Estimates for ideal, clean interfaces

* Cmcm BaPd(010) on Cmcm TlI(001): surrogate r2SCAN+rVV10 (remark: this method failed a lab check: work of separation) work of separation 0.7 J/m²
* cubic Yb(100) on L12 VRh3(100): surrogate r2SCAN+rVV10 work of separation 3.3 J/m²
* orthorhombic PtO2(110) on cubic ZnS(110): surrogate r2SCAN+rVV10 work of separation 1.3 J/m²
* L12 HfIr3(100) on CsCl-type NdCd(111): surrogate r2SCAN+rVV10 work of separation 4.2 J/m²
* cubic SrO(100) on tetragonal XeF2(101): surrogate r2SCAN+rVV10 work of separation 0.5 J/m²
* bcc K(111) on rhombohedral MgAl2Se4(0001): surrogate r2SCAN+rVV10 (remark: this method failed a lab check: work of separation) work of separation 0.3 J/m²
* rhombohedral PtTe(0001) on TaN(10-11) [P-62m]: surrogate r2SCAN+rVV10 work of separation 1.1 J/m²
* trigonal Sc2C(01-11) on orthorhombic NiGe(101): surrogate r2SCAN+rVV10 work of separation 3 J/m²
* I41md NbAs(103) on R-3m NaHF2(01-12): surrogate r2SCAN+rVV10 (remark: this method failed a lab check: work of separation) work of separation 0.5 J/m²
* tetragonal TlInSe2(100) on orthorhombic Na2PtO2(011): surrogate r2SCAN+rVV10 work of separation 0.4 J/m²
* tetragonal Ni2B(101) on orthorhombic SrSn(010): surrogate r2SCAN+rVV10 work of separation 1.9 J/m²
* rhombohedral NiS(11-20) on delafossite PtCoO2(0001): surrogate r2SCAN+rVV10 work of separation 3.8 J/m²
* P6222 NbSi2(10-10) on Pn-3m SiC2N4(110): surrogate r2SCAN+rVV10 (remark: this method failed a lab check: work of separation) work of separation 0.9 J/m²
* tetragonal HfSiS(001) on L12 Ni3Si(111): surrogate r2SCAN+rVV10 work of separation 1.4 J/m²
* P-6m2 WC(10-10) on Fm-3m Al(110): surrogate r2SCAN+rVV10 work of separation 3.6 J/m²
* rhombohedral RbNdS2(10-14) on monoclinic As2Se3(010): surrogate r2SCAN+rVV10 work of separation 0.4 J/m²
* hexagonal Ti2InN(0001) on orthorhombic Y3Ge4(001): surrogate r2SCAN+rVV10 work of separation 3.5 J/m²
* tetragonal CoPt(001) on orthorhombic RuAs2(101): surrogate r2SCAN+rVV10 (remark: this method failed a lab check: work of separation) work of separation 3.3 J/m²
* hexagonal Ta2AlC(0001) on cubic GaAs(111)A: surrogate r2SCAN+rVV10 (remark: this method failed a lab check: work of separation) work of separation 2.9 J/m²
* Pnma Co2Si(100) on I4/mcm TiSb2(101): surrogate r2SCAN+rVV10 work of separation 3.6 J/m²
* rhombohedral ZnSnF6(01-12) on tetragonal AgInSe2(101): surrogate r2SCAN+rVV10 work of separation 0.4 J/m²
* tetragonal TiAl(110) on cubic Rb2O(111): surrogate r2SCAN+rVV10 (remark: this method failed a lab check: work of separation) work of separation 0.4 J/m²
* cubic BaSe(100) on cubic BP(110): surrogate r2SCAN+rVV10 work of separation 0.5 J/m²
* Pnma NiGe(001) on P63/mmc Tc(0001): surrogate r2SCAN+rVV10 work of separation 3.3 J/m²